* TaZn2 (P6/mmm): ML-r2SCAN incompressibility 166 GPa
* KHf2VCo4 (Pm): ML-r2SCAN incompressibility 59 GPa
* β-Al1.25In0.5Ga0.25O3/β-In0.5Ga1.5O3 on β-Ga2O3(−201): an ML model of a dielectric-dependent hybrid with spin–orbit coupling (remark: this method failed a lab check) CBO (β-In0.5Ga1.5O3 − β-Al1.25In0.5Ga0.25O3) -0.78 eV
* SrGa2SiO3N2 (P212121): ML-r2SCAN CBM effective mass 0.37 m0
* CdS(000-1) covered by Gd5Si3: ML-r²SCAN with HSE06 band edges (remark: this method failed a lab check; 4f levels left out) n-type barrier height 0.01 eV
* In0.75Al0.1875Ga0.0625As/InxAl1−xSb (x = 0.25) heterojunction grown on InSb(001): ML-HSE06 with spin–orbit coupling (remark: this method failed a lab check) CBO (In0.25Al0.75Sb − In0.75Al0.1875Ga0.0625As) 1.29 eV
* amorphous As7Te65Se28: ML-r²SCAN with HSE06's shift (remark: a learned potential made the glass; this method failed a lab check) predicted Tauc optical gap 0.62 eV
* Sb16Se21S3 (P-1), O substitutional on Sb: an ML model of the study of a defect (r²SCAN+rVV10, against HSE06's band edges, with one trapped carrier's self-interaction removed) (remark: further charges may be stable) defect formation energy (DFE) with E_F at the center of the band gap, under defect-favoring growth conditions 1.36 eV
* CaAl2Sb2O7 (R32), V(O) migration, ion charge: -2, path: the easiest: ML-HSE06 on a learned potential's paths migration barrier 0.95 eV
* A-site-ordered perovskite CaCu3V4O12: ML-HSE06 predicted E_gap 0.00 eV
* Nb2O5(100)–Al(001) interface: ML-r²SCAN+rVV10 with HSE06 band edges n-type barrier height 0.32 eV
* YxBi1−xScO3 (x = 0.5)/SrZrxTi1−xO3 (x = 0.25) heterojunction grown on SrTiO3(001): an ML model of a dielectric-dependent hybrid with spin–orbit coupling (remark: this method failed a lab check) CBO (SrZr0.25Ti0.75O3 − Y0.5Bi0.5ScO3) -1.46 eV
* Ni2SiO3(O2) (Pnnm): ML-HSE06 high-frequency relative permittivity 4.59
* LiSmSi (P-62m), (0001) surface: ML-RPBE RPBE adsorption energy of C 2.42 eV
* amorphous Hf2Pr2O7 on 4H-SiC: ML-r²SCAN with hybrid band edges (remark: a learned potential made the glass; this method failed a lab check; 4f levels left out) conduction band offset (Hf2Pr2O7 relative to 4H-SiC) 0.44 eV
* Y5CoPd6(010) (Cmmm): ML-r2SCAN *CO adsorption energy ΔE from r2SCAN -1.61 eV
* ZnO(000-1) covered by Pt2Ge: ML-r²SCAN with HSE06 band edges (remark: this method failed a lab check) n-type barrier height 0.28 eV
* monolayer WSSe (Se side down)/PtTe interface: ML-r²SCAN+rVV10 unrelaxed interfacial cleavage energy 0.33 J/m2
* I4/mmm Gd2BiO2(101) on Pnma YAlO3(001), fit 2: ML-r²SCAN+rVV10 with HSE06 band edges (remark: this method failed a lab check; 4f levels left out) n-type barrier height 3.25 eV
* K2SrAu4(01-18) (R-3m): ML-r2SCAN γ_surf 0.26 J/m2
* PtRuTiO6 (P42nm): ML-r²SCAN+U incompressibility 250 GPa
* β-Al0.25In0.5Ga1.25O3/β-Al0.75In0.5Ga0.75O3 heterojunction grown on β-Ga2O3(001): an ML model of a dielectric-dependent hybrid with spin–orbit coupling (remark: this method failed a lab check) VBO (β-Al0.25In0.5Ga1.25O3 − β-Al0.75In0.5Ga0.75O3) 0.08 eV
* zirconium tantalum lanthanum oxide glass (Zr0.44Ta0.41La0.15O2.13): ML-r2SCAN (remark: a learned potential made the glass) ε_s 21.9
* terbium tantalate (TbTaO4) (C2/c), Ta self-interstitial: ML-r²SCAN with HSE06 band edges (remark: further charges may be stable; 4f levels left out) acceptor level (0/-) above E_v 4.69 eV
* Ba4ZrAs4 (P-43n): ML-r²SCAN+rVV10 hole eff. mass 1.58 m0
* Nb2Fe3 (C2/m), neutral Fe vacancy, Fe-rich: ML-r²SCAN+rVV10 defect formation energy 1.99 eV
* AgCuBi2Se4 (I-4), at 300 K: ML-r²SCAN+rVV10 lattice thermal conductivity κ_l in the absence of isotopic disorder 0.55 W/m·K
* Si(100) covered by Fe2B, with segregated Ga: ML-r²SCAN with HSE06 band edges (remark: this method failed a lab check) n-type barrier height 0.53 eV
* Bi2Cd4Se7 (C2/m): ML-r²SCAN+rVV10 E_form -0.56 eV atom⁻¹
* Sc2Rh5As2 (P4/mmm): ML-r2SCAN plasma energy ħω_p 3.47 eV
* B2C17N5 (Cm): ML-r2SCAN (remark: without LO-TO splitting) maximum zone-center phonon frequency (no LO-TO splitting) 1640 1/cm
* PdUSe3 (Pnma): ML-r2SCAN incompressibility 69 GPa